crystal, space group, theory, result
KAlGe₂O₆, #15, ML-r2SCAN, electronic permittivity 2.9
Ti₂Tl₂CuAsO₁₀, #30, ML-r2SCAN, electronic permittivity 6.8
Cd₃TeSe₂, #9, ML-r2SCAN, electronic permittivity 7.0
SrPbCd₆Ti₈O₂₄, #148, ML-r2SCAN, electronic permittivity by r2SCAN 5.9
Li₄Ca₃Ce₂Cu₃Ag₃Cl₂₄, #2, ML-r2SCAN, electronic permittivity by r2SCAN 4.2
Y₃ScS₆, #148, ML-r2SCAN and r2SCAN+rVV10, electronic permittivity 5.6
Al₃BO₆, #146, "ML-HSE06, on the structure from r2SCAN", electronic permittivity 3.0
CaCdZnAs₂, #156, "ML-HSE06, on the structure from r2SCAN", electronic permittivity in HSE06 11